Task: estimate the ML-DFT-r2SCAN result for Cs2NaVO4 (P212121).
Answer: static dielectric constant 8.1

Task: estimate the ML-DFT-r2SCAN result for tetragonal ScAgSe$_2$ (P-42$_1$m).
Answer: static dielectric constant 24.0